# Approximate values from a learned model

crystal & space group & functional & electron effective mass [electron masses] \\
\hline
PdRe₃Cs₃Cl₉O₈ & No. 2 & ML-r2SCAN+rVV10 & 23 \\
CsAgH2Cl4 & I222 & ML-r2SCAN+rVV10 & 0.5 \\
C₂₈H₂₄N₂O₄S₄ & No. 2 & ML-r2SCAN+rVV10 & 5 \\
CdTlAs₃Se₆ & No. 14 & ML-r²SCAN & 0.8 \\
AuBiYEuO₆ & No. 14 & ML-r2SCAN+U & 24 \\
MoHg₃Se₂F₆ & No. 2 & ML-r2SCAN+U & 1.2 \\
Mn12Mo3O16(SO4)5 & Pm & ML-r²SCAN & 9 \\
Ba₄SbPO & No. 1 & ML-r2SCAN+rVV10 & 0.5 \\
TaTiSbO₆ & No. 2 & ML-r2SCAN+U & 4 \\
WNiZn₂O₆ & No. 14 & ML-r2SCAN+U & 2.2 \\
PrPb₂SbO₆ & No. 148 & ML-r²SCAN & 0.5 \\
BiSbS3 & Pmmn & ML-HSE06 with spin–orbit coupling & 0.3 \\